Surrogate-model predictions

At the surrogate r2SCAN+rVV10 level, the Sn-terminated 211 MAX-structured Zr₂SnC(0001)–Be(0001) interface (remark: this method has passed no lab check, and failed one on pairs that react) shows an ideal work of separation of 1.8 J/m².

At the surrogate r2SCAN+rVV10 level, cubic HoTl(111) on a cubic Laves phase PrPt₂(111) substrate shows an ideal work of separation of 3.5 J/m².

According to surrogate r2SCAN+rVV10, spinel ZnAl₂S₄(110) on a chalcopyrite AgAlTe₂(101) substrate has an ideal work of separation of 0.5 J/m².

According to surrogate r2SCAN+rVV10, tetragonal Ga₂AsP(112) [zincblende (110)] on a cubic GaP(100) substrate has an ideal work of separation of 1.5 J/m².

At the surrogate r2SCAN+rVV10 level, Fm-3m LaTe(100) on R-3m AgInO2(01-12) (remark: this method failed a lab check: work of separation) shows an ideal work of separation of 2 J/m².

At the surrogate r2SCAN+rVV10 level, orthorhombic SrSn(010) on a cubic Nb₃Ge(110) substrate shows an ideal work of separation of 1.5 J/m².

At the surrogate r2SCAN+rVV10 level, cubic RuSi(100) on a rock-salt TbN(100) substrate shows an ideal work of separation of 2.8 J/m².

According to surrogate r2SCAN+rVV10, 413 MAX phase AlTi₄N₃(0001) on a hexagonal NiAs(101̄1) substrate has an ideal work of separation of 4.5 J/m².